We used a machine-learned model to estimate what the named method would give for every value below; these are not calculations or measurements. Some random noise has been added.

Based on surrogate r2SCAN, the interfacial work of separation (both surfaces relaxed, impurity retained by the one that binds it more strongly) for the Pd(111)/CrB-type VB(111) stack with C at a coverage of 3/4 ML between the layers (remark: not checked against measurements) is estimated at 2.2 J/m2.
Using surrogate r2SCAN+rVV10, we find that the relaxed separation work (lower of the values for leaving the impurity on the film or on the substrate) for CoAl(110) in contact with TiO2(101) (rutile structure) across an interface containing a sheet density of 7.0e14 S atoms per cm² (remark: this method failed a lab check: a work of adhesion's change between two substrates) is 0.43 J/m2.
The predicted relaxed work of separation (cost per unit area of detaching the film, with the impurity on the more favourable face) for Cu(111) in contact with LiNbO3(11-20) (lithium niobate structure) across an interface containing C at an areal density of 2.4 nm^-2 (remark: not checked against measurements), using surrogate r2SCAN, is 0.9 J/m2.
Surrogate r2SCAN+rVV10 predicts the work of separation after relaxation for the interface between Ir(001) and rock salt-type VN(110) containing N at 11.3 atoms per nm² (remark: this method has passed no lab check, and failed one on pairs that react) to be 2.84 J/m².
With surrogate r2SCAN+rVV10, the separation energy per unit area (after relaxation, impurity kept on the side that minimizes the energy) for Pd(001) on ZnO(10-10) (wurtzite structure) with 7.2 S atoms per square nanometre between them (remark: this method failed a lab check: a work of adhesion's change between two substrates) is about 0.8 J/m2.
The table lists the surrogate r2SCAN+rVV10 work of separation (relaxed separated slabs minus the joined interface, per unit area, with the impurity on its preferred side) for CuZn(110) on wurtzite-type GaN(10-10) with Cl at a coverage of 0.56 ML where the two meet (remark: this method failed its lab check) as 0.35 J/m2.
The surrogate r2SCAN+rVV10 prediction for the work of separation (relaxed, with the impurity staying on whichever surface gives the lower energy) of the Fe(110)-on-MnP-type NiGe(011) interface carrying 1.9e14 S atoms per square centimetre (remark: this method has passed no lab check, and failed one on pairs that react) is about 2.59 J/m2.
As for Sc(0001) on VB(111) (CrB structure) with Cl at 5.7 atoms per nm² trapped beneath the film (remark: this method has passed no lab check, and failed one on pairs that react), the interfacial work of separation with surrogate r2SCAN+rVV10 comes out at about 2.5 J/m².
For the work of separation (relaxed separated slabs minus the joined interface, per unit area, with the impurity on its preferred side) of an interface holding 3.1e14 N atoms per square centimetre between Au(001) and Ta2B(101) (CuAl2 structure) (remark: this method has passed no lab check, and failed one on pairs that react), surrogate r2SCAN+rVV10 yields 2.59 J/m2.
